Source of all values: a machine-learned model estimating the named method's output, not calculations or measurements. Some random noise has been added.

This section concerns one Ru atom in place of a host Si atom with one Sr atom in place of a host Si atom as its nearest neighbour in SiGe, ordered as zinc blende (the real alloy is random), whose pair stabilization energy (energy saved by combining two neutral defects into a neutral complex) in ML-predicted HSE06 is 0.9 eV.
ML-predicted HSE06 puts the interstitial binding energy (relative to the existing neutral cluster and a distant neutral interstitial, positive if bound) for germanium containing an extra O atom between lattice sites attached to a cluster of two C substituted next to a vacancy at about 2.28 eV.
For the pair binding energy (energy of the isolated neutral defects minus that of the neutral pair) of the Ge monovacancy immediately neighbouring S substituting for Si in SiGe (F-43m), ML-predicted HSE06 yields 2.8 eV.
In the case of Li on the Ge sublattice directly beside Pt at a site normally held by Ge in SiGe (F-43m), the neutral binding energy (referenced to the two isolated neutral defects, positive if pairing is favoured) from ML-predicted HSE06 is about 0.8 eV.
Based on ML-predicted HSE06, the neutral-interstitial binding energy for the Li_i defect attached to the vacancy-dopant cluster S3V in silicon is estimated at about 1.9 eV.
ML-predicted HSE06 binding energy (cost of moving the two defects far apart, all species neutral) for an extra S atom between lattice sites adjacent to P on the Ge sublattice in SiGe, ordered as zinc blende (the real alloy is random): 1.1 eV.
The ML-predicted HSE06 prediction for the pairwise binding energy of the nearest-neighbour configuration of an extra Co atom between lattice sites and an extra Ti atom between lattice sites in germanium (remark: all defects neutral) is about 1.8 eV.
Using ML-predicted HSE06, we find that the defect-pair binding energy (all species neutral, positive for attraction) for the nearest-neighbour configuration of interstitial Co and the Se_Si substitutional defect in SiGe, ordered as zinc blende (the real alloy is random) is about 0.82 eV.
For the neutral-pair binding energy of SiGe, ordered as zinc blende (the real alloy is random) with Mg on the Ge sublattice sitting right next to substitutional Zr on the Ge site, ML-predicted HSE06 yields 1.5 eV.
The entry for the B3SeV cluster in Si records the ML-predicted HSE06 total complex binding energy (summed formation energies of the neutral constituents minus that of the neutral cluster) as 5.0 eV.
